Crystal & Method & Remark & Static dielectric constant \\
\hline
amorphous Te-Se-In-Sn (38 at.% Se, 16 at.% In and 6 at.% Sn, balance Te) & ML-r²SCAN & a learned potential made the glass & 26.6 \\
amorphous Se-S (29 at.% S, balance Se) & ML-r²SCAN & a learned potential made the glass & 6.74 \\
amorphous ITZO (Sn:Zn:In = 50:33:17) & ML-r²SCAN & a learned potential made the glass & 14.9 \\
amorphous Te-Ge-Ga (36 at.% Ge and 16 at.% Ga, balance Te) & ML-r²SCAN & a learned potential made the glass & 22.9 \\
amorphous SiBCaON (20 at.% Si, 12.6 at.% B, 8.1 at.% Ca, 43.9 at.% O and 15.4 at.% N) & ML-r²SCAN & a learned potential made the glass & 6.75 \\
amorphous Ge22As10Se62S6 & ML-r²SCAN & a learned potential made the glass & 8.1 \\
amorphous Te-Se-Ge-Sb (34 at.% Se, 18 at.% Ge and 14 at.% Sb, balance Te) & ML-r²SCAN & a learned potential made the glass & 20.4 \\
amorphous Te-Se-Al (15 at.% Se and 14 at.% Al, balance Te) & ML-r²SCAN & a learned potential made the glass & 26.5 \\
amorphous Al61Si28P11 oxide & ML-r²SCAN & a learned potential made the glass & 6.09 \\
amorphous silicon boron germanium oxide (B/(Si+B+Ge) = 0.21, Ge/(Si+B+Ge) = 0.11) & ML-r²SCAN & a learned potential made the glass & 3.85 \\
amorphous IGTO (Ga:In:Sn = 51:33:16) & ML-r²SCAN & a learned potential made the glass & 13.7 \\
amorphous As92Y8 oxide & ML-r²SCAN & a learned potential made the glass & 9.1 \\